Properties predicted by machine learning for possibly hypothetical materials (not simulated directly):

rhombohedral GaCO3 [R-3c], Si_{Ga} center / ML-HSE06 hybrid DFT (remark: further charges may be stable) / trap level Et − Ev (+1/0) 4.62 eV
triclinic RaZr6O13 [P-1] / ML-r2SCAN meta-GGA / modulus of rigidity (G) 62 GPa
monoclinic ZrTaCo2 [P2_1/m] / ML-DFT (PBEsol) / modulus of rigidity (G) 53 GPa
monoclinic AcN3O9 [C2/c] / ML-HSE06 hybrid DFT / high-frequency dielectric constant ε∞ 2.45
KNbO3/Ba0.5Pb0.5Zr0.75Ge0.25O3 (substrate: SrHfO3(001)) / an ML model of a dielectric-dependent hybrid + spin-orbit coupling (remark: this method failed a lab check) / valence-band edge of KNbO3 above that of Ba0.5Pb0.5Zr0.75Ge0.25O3 -0.26 eV
V solute in Co at 550 K / ML-r2SCAN meta-GGA / segregation free energy at grain boundaries (ΔF_seg) -0.18 eV
tetragonal MgCo3Al2 [P4/mmm] / ML-r2SCAN meta-GGA / predicted band-gap energy 0.00 eV
Li3Ac3ThS8 [R-3m] / ML-r2SCAN meta-GGA / predicted band-gap energy 2.73 eV
rhombohedral BiSb3Te6 [R-3m] / ML-r2SCAN+rVV10 / electron band mass 0.146 m_0
cubic NPdS [P2_13], (201) slab / ML-RPBE / γ_surf 0.32 J m⁻²
monoclinic Na2Mg2US6 [C2/m] / ML-r2SCAN and r2SCAN+rVV10 / high-frequency dielectric constant ε∞ 5.17
tetragonal Sr2PdAu3Bi4 [P-4m2] / ML-r2SCAN+rVV10 / bulk modulus B0 69 GPa
tetragonal Na5Gd4Si4O16F [I-4], V_{F} center / ML-DD-RSH-CAM (remark: further charges may be stable) / trap level Et − Ev (+1/0) 6.42 eV
BeMn2GeO6 [Pnma] / ML-DD-RSH-CAM / predicted band-gap energy 3.66 eV
triclinic Na3SbF12 [P-1], (1-10) slab, from the bulk band edges / ML-r2SCAN meta-GGA / IP 9.79 eV
monoclinic KAlSb2S4I2 [C2/m] / ML-r2SCAN+rVV10 / electron band mass 0.50 m_0
RuO2/Si(110), with interfacial S / ML-r2SCAN meta-GGA / interface energy per unit area -5.22 J m⁻²
monoclinic Cd(NH3)2I2 [C2/m] / ML-r2SCAN+rVV10 / predicted band-gap energy 3.24 eV
rhombohedral ScPd6S8 [R-3], (0001) slab / ML-RPBE / RPBE ΔE_ads(*H) -0.02 eV
monoclinic NaLiZnAg2TeO6 [C2] / ML-r2SCAN meta-GGA / predicted band-gap energy 1.12 eV
monoclinic Ca2PdIn3 [Cm] / ML-r2SCAN meta-GGA / bulk modulus B0 53 GPa
Ag2F(01-11)/CeO2(111) / ML-r2SCAN+rVV10 (remark: this method failed a lab check) / ideal work of separation 1.08 J m⁻²
TaCoGe2 [P4/nmm] / ML-r2SCAN, quasi-harmonic to first order / r²SCAN orientation-averaged coefficient of linear thermal expansion at 300 K 9.6 10⁻⁶/K
rhombohedral Cd2Si2Sn3Sb3AsP9 [R32] / ML-r2SCAN+rVV10 (remark: without LO-TO splitting) / highest-frequency Γ mode without LO–TO splitting 458 cm^-1
monoclinic Sc24Si3Te8S12 [C2/m] / ML-DFT (PBEsol) / intrinsic resistivity at 300 K 68 μΩ cm
rhombohedral MnZn2Bi4Sb2Te12 [R-3m] / ML-r2SCAN meta-GGA / electronic contribution to the dielectric constant from r2SCAN 18.5
amorphous In2O3-GeO2-SnO2 (molar ratio 49.3:32.8:17.9) / ML-r2SCAN+rVV10 (remark: a learned potential made the glass) / Young's modulus of elasticity 103 GPa
FeNi on amorphous HfSiO4 / ML-r2SCAN meta-GGA (remark: a learned potential made the glass) / unrelaxed interfacial separation energy per unit area 1.16 J m⁻²
monoclinic ZnBeSi2N4 [P2_1], neutral V_{Si} center, at the Si-rich extreme / ML-r2SCAN meta-GGA / defect formation enthalpy ΔHf 10.26 eV
triclinic C6H24Br6N3As [P-1] / ML-r2SCAN+rVV10 / predicted band-gap energy 3.16 eV
antifluorite-structured Li2O(110)/V(110) interface / ML-r2SCAN+rVV10 with HSE06 band edges / n-type SBH 2.40 eV
monoclinic SrMnZnSb4 [Pc], Sb diffusing interstitially, path: the easiest / ML-r2SCAN on a learned potential's paths / diffusion barrier 0.26 eV